Please note that all values here are machine-learned estimates of the indicated method's results, not actual calculations or measurements. Some random noise has been added.

If surrogate HSE06 is used for the first-neighbour pair formed by one Au atom in an interstitial position and interstitial S in SiGe, ordered as zinc blende (the real alloy is random), the resulting pair stabilization energy (energy saved by combining two neutral defects into a neutral complex) is 1.3 eV.
The surrogate HSE06 result for the binding energy of a single Si vacancy immediately neighbouring S substituting for Si in SiGe (F-43m) (remark: all defects neutral) is 2.2 eV.
Within surrogate HSE06, the total cluster binding energy for a vacant site bordered by one Te and one Zn in substitutional positions in Ge (Fd-3m) (remark: all defects neutral) comes to 3.6 eV.
When the defect in silicon made by adding interstitial C to a vacant site bordered by two Ga in substitutional positions is treated with surrogate HSE06, the trapping energy (energy released when the neutral cluster binds one more neutral interstitial) is about 5.22 eV.
If surrogate HSE06 is used for a single Sn atom replacing Si adjacent to an extra Pt atom between lattice sites in SiGe (F-43m), the resulting neutral-state binding energy is 0.3 eV.
In the case of Zn at a site normally held by Ge in the first coordination shell of an extra Ru atom between lattice sites in SiGe, ordered as zinc blende (the real alloy is random) (remark: all defects neutral), the defect-defect binding energy from surrogate HSE06 is about 1.7 eV.
If surrogate HSE06 is used for the S-on-Si substitution with a substitutional Li atom as its nearest neighbour in Si, the resulting pair binding energy (energy of the isolated neutral defects minus that of the neutral pair) is 3.5 eV.
Using surrogate HSE06, we find that the binding energy (separated minus paired, all defects neutral) for a single H atom replacing Ge paired with N on a host lattice site at nearest-neighbour distance in Ge is 1.4 eV.
